Mo (space group Pm-3n), dilute Pt solute
functional: ML-r²SCAN
enthalpy of dissolution of the solute from its elemental form: -0.48 eV